Calculated results with some random noise added

Task: estimate the approximate HSE06 hybrid DFT result for the Sn_Hf–Ba_Hf pair in monoclinic hafnium dioxide.
Answer: Eb (Ba_Hf^2- + Sn_Hf^0 → (Ba_Hf-Sn_Hf)^2-, positive if bound) 0.51 eV

Q: What does approximate HSE06 hybrid DFT give for the H_i–As_Te pair in zincblende cadmium(II) telluride (F-43m, cubic)?
A: The Eb (As_Te^- + H_i^+ → (As_Te-H_i)^0, positive if bound) is 1.51 eV.

Q: What does approximate HSE06 hybrid DFT give for the V_C–F_C pair in 4H-carborundum (P63mc, hexagonal)?
A: The Eb (F_C^+ + V_C^2+ → (F_C-V_C)^3+, positive if bound) is 0.82 eV.

Task: estimate the approximate HSE06 hybrid DFT result for the V_O–La_Al pair in alpha-aluminium oxide.
Answer: Eb (La_Al^0 + V_O^- → (La_Al-V_O)^-, positive if bound) 1.73 eV

Task: estimate the approximate HSE06 hybrid DFT result for the N_Ge–B_Ge pair in diamond-cubic germanium.
Answer: Eb (B_Ge^- + N_Ge^- + e⁻ → (B_Ge-N_Ge)^3-, positive if bound) -0.36 eV

Q: What does approximate HSE06 hybrid DFT give for the Sc_Ga–O_N pair in wurtzite gallium mononitride?
A: The Eb (O_N^+ + Sc_Ga^0 → (O_N-Sc_Ga)^+, positive if bound) is 0.44 eV.

Task: estimate the approximate HSE06 hybrid DFT result for Nb on Zr's site next to Si on Zr's site in monoclinic ZrO2 (P21/c) (remark: some electrons of Nb_Zr–Si_Zr(-2) may be the host's own).
Answer: Eb (Nb_Zr^- + Si_Zr^- → (Nb_Zr-Si_Zr)^2-, positive if bound) 0.18 eV

Task: estimate the approximate HSE06 hybrid DFT result for the Ga_i–C_O pair in monoclinic gallia.
Answer: Eb (C_O^0 + Ga_i^+ → (C_O-Ga_i)^+, positive if bound) 3.42 eV

Task: estimate the approximate HSE06 hybrid DFT result for the V_N–Zn_Al pair in wurtzite aluminium nitride.
Answer: Eb (neutral defects, positive if bound) 4.64 eV

Task: estimate the approximate HSE06 hybrid DFT result for the H_i–La_Ca pair in calcium difluoride (CaF2) (Fm-3m, cubic).
Answer: Eb (neutral defects, positive if bound) 3.54 eV

Q: What does approximate HSE06 hybrid DFT give for the Ni_i–B_Si pair in diamond cubic elemental silicon (Fd-3m, cubic)?
A: The Eb (EF = Ev + Eg/2, positive if bound) is 0.21 eV.

Q: What does approximate HSE06 hybrid DFT give for Ga on Si's site next to P on Si's site in zinc-blende SiGe (F-43m) (an ordered alloy) (remark: Ga_Si–P_Si(0) can rearrange into a lower defect; P_Si(+1) can rearrange into a lower defect)?
A: The Eb (EF = Ev + Eg/2, positive if bound) is 0.44 eV.

Q: What does approximate HSE06 hybrid DFT give for the V_O–Y_Hf pair in hafnium zirconate (HfZrO4) (Pc, monoclinic) (ordered alloy structure)?
A: The Eb (neutral defects, positive if bound) is 3.89 eV.

Task: estimate the approximate HSE06 hybrid DFT result for the P_In–Be_In pair in ZB indium monophosphide.
Answer: Eb (Be_In^- + P_In^2+ → (Be_In-P_In)^+, positive if bound) 0.32 eV

Q: What does approximate HSE06 hybrid DFT give for the Se_S–F_S pair in 2H-molybdenum(IV) sulfide (P63/mmc, hexagonal) (remark: F_S–Se_S(0) has its parts in two layers)?
A: The Eb (neutral defects, positive if bound) is 0.18 eV.

Task: estimate the approximate HSE06 hybrid DFT result for B on Si's site next to Y on Hf's site in HfSiO4 (I41/amd).
Answer: Eb (B_Si^+ + Y_Hf^- → (B_Si-Y_Hf)^0, positive if bound) 0.94 eV